Estimates, from a fitted model

Columns: ML-estimated c lattice parameter [Å]; ML-estimated bulk modulus [GPa]; ML-estimated Debye temperature [kelvin]; ML-estimated melting point [K]; ML-estimated mean atomic volume [Å³]
NaSr2Ni2F9 (R-3m): 15.1, 72, 400, 1352, 13.1
Cd12Si17(Sm4O29)2 (P-4): 7.5, 124, 430, 1701, 12.4
Rb5As2Au (P6_3/mmc): 19.8, 18.1, 140, 958, 38
Nd2Lu3Mn3Si (P-62m): 6.0, 61, 210, 1323, 23
Nd2Co12N7 (P6_3/m): 5.2, 198, 440, 1542, 10.8
TmTl2Al2 (P42/mnm): 7.7, 63, 180, 1065, 22
Mn3Nb2Zn0.96Mg0.04O9 (P3c1): 12.3, 155, 470, 1657, 11.5
Fe1.61Ti0.39O3 (R-3c): 13.0, 197, 580, 1746, 10.4
Hf6NiAs2 (P-62m): 3.54, 144, 290, 2275, 18.8
CeOs2P2 (I4/mmm): 9.8, 139, 310, 2046, 16.7